compound & method & remark & barrier height Φ$_{Bn}$ [eV] \\
\hline
titanium ditelluride contact to monolayer platinum disulfide & ML-r²SCAN+rVV10 with HSE06 band edges & this method failed a lab check & 0.79 \\
monolayer Sb2Te3 on CuZn(110) & ML-r²SCAN+rVV10 with HSE06 band edges & this method failed a lab check & -0.29 \\
copper(111) contact to monolayer germanium monosulfide & ML-r²SCAN+rVV10 with HSE06 band edges & this method failed a lab check & 0.99 \\
AuIn$_2$(111) contact to monolayer molybdenum disulfide & ML-r²SCAN+rVV10 with HSE06 band edges & this method failed a lab check & 0.42 \\
bismuth(01-12) contact to monolayer zirconium disulfide & ML-r²SCAN+rVV10 with HSE06 band edges & this method failed a lab check & 0.29 \\
magnesium(10-10) contact to monolayer gallium telluride & ML-r²SCAN+rVV10 with HSE06 band edges & this method failed a lab check & 0.38 \\
vanadium ditelluride contact to monolayer α-In$_2$Se$_3$ (octahedral indium down) & ML-r²SCAN+rVV10 with HSE06 band edges & this method failed a lab check & -0.16 \\
lead(111) contact to monolayer tin monosulfide & ML-r²SCAN+rVV10 with HSE06 band edges & this method failed a lab check & 0.77 \\
monolayer Sb2Te3 on TiTe2 & ML-r²SCAN+rVV10 with HSE06 band edges & this method failed a lab check & 0.39 \\
iron(100) contact to monolayer arsenene & ML-r²SCAN+rVV10 with HSE06 band edges & this method failed a lab check & 0.86 \\
platinum(111) contact to monolayer zirconium trisulfide & ML-r²SCAN+rVV10 with HSE06 band edges & this method failed a lab check & 0.32 \\
platinum(100) contact to monolayer tin diselenide & ML-r²SCAN+rVV10 with HSE06 band edges & this method failed a lab check & 0.16 \\
copper(111) contact to monolayer titanium trisulfide & ML-r²SCAN+rVV10 with HSE06 band edges & this method failed a lab check & 0.19 \\
osmium(10-10) contact to monolayer bismuth selenide & ML-r²SCAN+rVV10 with HSE06 band edges & this method failed a lab check & -0.41 \\
vanadium ditelluride contact to monolayer germanium monosulfide & ML-r²SCAN+rVV10 with HSE06 band edges & this method failed a lab check & 1.67 \\
vanadium diselenide contact to monolayer MoSSe (S side down) & ML-r²SCAN+rVV10 with HSE06 band edges & this method failed a lab check & 0.77 \\